GaAu10In2 (space group Fmmm)
functional: ML-DFT (r2SCAN)
imaginary dielectric function ε_2(633 nm): 11.7